ML estimates (not simulated directly)

Crystal & Symmetry & Case & Functional & Remark & Result \\
\hline
KAsN$_2$ (110) surface & I$\bar{4}$2d, No. 122 & - & ML-r²SCAN+rVV10 & - & surface energy 1.14 J/m² \\
MoSc$_2$O$_6$ (110) surface & P4$_2$/mnm, No. 136 & from the bulk band edges & ML-r2SCAN meta-GGA & - & ionization potential 7.35 eV \\
Rb$_2$GeSbS$_4$I & P2$_1$, No. 4 & - & ML-r²SCAN+rVV10 & - & energy of formation -0.91 eV per atom \\
amorphous La56Zr38In6 oxide & - & - & ML-r²SCAN+rVV10 & a learned potential made the glass & Young's modulus 98 GPa \\
Sn$_5$IrFe$_4$ (211) surface & P4/m, No. 83 & - & ML-r2SCAN meta-GGA & - & work function 4.40 eV \\
SrGaCsO$_3$ & Cmcm, No. 63 & - & ML-r2SCAN meta-GGA & - & hole mass 4.0 m_e \\
Ag5Zn2 & R-3m & - & ML-r2SCAN meta-GGA & - & energy of formation 0.00 eV per atom \\
amorphous silicon lanthanum boron oxynitride (La/(Si+La+B) = 0.29, B/(Si+La+B) = 0.11, N/(N+O) = 0.11) & - & - & ML-r²SCAN with HSE06's shift & a learned potential made the glass; this method failed a lab check & estimated Tauc gap 5.66 eV \\
BiSr$_4$NaTe$_3$ & P4/nmm, No. 129 & V$_{Te}^{×}$ defect, Te-rich & ML-r²SCAN+rVV10 & - & defect formation energy 4.57 eV \\
PdTi$_4$Ca$_2$O$_{12}$ (100) surface & I$\bar{4}$m2, No. 119 & from the bulk band edges & ML-HSE06 hybrid DFT & - & ionization potential 7.28 eV \\
amorphous Ga$_{0.14}$As$_{0.18}$Sb$_{0.24}$Te$_{0.38}$Se$_{0.06}$ & - & - & ML-r²SCAN+D3 & a learned potential made the glass & formation energy -0.09 eV/atom \\
GeSiO$_4$ & P3$_1$21, No. 152 & Cl$_{O}$ defect & ML-r²SCAN with HSE06 band edges & further charges may be stable & transition level above valence band (+1/0) 4.70 eV \\